{"formula": "K3SbS3 (potassium trithioantimonate(III))", "sg": "Pnma, no. 62", "case": "native Sb interstitial, growth conditions giving the lowest defect formation energy", "xc": "ML-r2SCAN with HSE06 band edges", "remark": "further charges may be stable", "E_form (E_F at midgap) [eV]": 2.2}
{"formula": "CaBi6V4O20", "sg": "P-1", "case": "(001) surface", "xc": "ML-DFT-r2SCAN", "valence band maximum below the vacuum level [eV]": 6.5}
{"formula": "Li2B3ON3 (20-1) surface", "sg": "Pm, no. 6", "case": "from the bulk band edges", "xc": "ML-DFT-HSE06", "valence band maximum below the vacuum level [eV]": 5.6}
{"formula": "La2Ni4AlSn3", "sg": "P-4m2", "xc": "ML-DFT-r2SCAN", "modulus of rigidity (G) [GPa]": 34}